These calculated values have been blurred a little, so none is exact.

Approximate HSE06 | a H–vacancy defect pair (H_i–V_Ga) in β-gallium sesquioxide (remark: v_Ga–H_i can rearrange into a lower defect; v_Ga can rearrange into a lower defect) | binding energy (positive if they attract) (between neutral defects) | 4.2 eV
In the case of migration of the Pd_Co–V_Co pair in hexagonal Co (cobalt metal) (#194, hcp), the top of the highest hop in which the guest moves from approximate r2SCAN is 0.57 eV.
Going by approximate r2SCAN, the lowest energy found relative to the nearest pair (charge 0, 4.02 Å apart) for F on O's site next to Sc on Hf's site in HfO2 (Pca21) should be about 0.4 eV.
The approximate HSE06 number for the transition level above valence band (0/-1) of a P–P defect pair (P_Se–P_Se) in 2H-tungsten(IV) selenide (remark: P_Se–P_Se(0) has its parts in two layers; P_Se–P_Se(-1) has its parts in two layers) is 0.16 eV.
According to approximate HSE06, the transition level below conduction band (-1/-2) for Al on Hf's site next to W on Hf's site in HfZrO4 (Pc, an ordered alloy) equals about 0.8 eV.
The entry for migration of the Au_Rh–V_Rh pair in cubic Rh (elemental rhodium) (#225, fcc) records the approximate r2SCAN top of the highest hop in which the guest moves as about 1.54 eV.
For Co migration by the interstitial mechanism in SrTiO3 (I4/mcm, tetragonal, charge +3, unpaired electrons: 2) (remark: If the spin changes on the way, to 4 unpaired electrons, the barrier in HSE06 could be as low as 1.76 eV), we find the approximate HSE06 migration barrier (in all three dimensions) to be 1.92 eV.
